| compound | symmetry | system | functional | remark | result |
|---|---|---|---|---|---|
| β-AlxIn1−xGaO3 (x = 0.5)/β-Ga2O3, strained to β-In0.25Ga1.75O3 (−201) | - | - | an ML model of a dielectric-dependent hybrid + SOC | this method failed a lab check | band offset VBM(β-Al0.5In0.5GaO3) − VBM(β-Ga2O3) 0.30 eV |
| BaSbF7 | P-1 | - | ML-r²SCAN | without LO-TO splitting | highest Γ-point phonon frequency 655 1/cm |
| SrHfO3/LaScO3, strained to BaHf0.75Ti0.25O3 (001) | - | - | an ML model of a dielectric-dependent hybrid + SOC | this method failed a lab check | band offset VBM(SrHfO3) − VBM(LaScO3) -0.52 eV |
| LiRh2Ir3Rb4Te2Se6 | P-3 | - | ML-r2SCAN+rVV10 | - | incompressibility 53 GPa |
| a-Ti0.7Ge0.3O2/SiGe interface | - | - | ML-r2SCAN with hybrid band edges | a learned potential made the glass; this method failed a lab check | conduction band offset (barrier for electrons) 0.83 eV |
| V2Mn3C3 | C2/m | (11-1) surface | ML-r²SCAN | - | workfunction 3.94 eV |
| Na2MgCd | Cmcm | (100) surface plane | ML-r2SCAN+rVV10 | - | workfunction 2.79 eV |
| Zn4TeS3 | R3m | (11-20) surface plane, from the bulk band edges | ML-r2SCAN+rVV10 | - | ionization potential 4.92 eV |